- cubic BaO (100) on a Na3AuO (110) [Pm-3m] substrate, fit 2: ML-r2SCAN+rVV10 with HSE06 band edges valence offset (film less substrate) -0.68 eV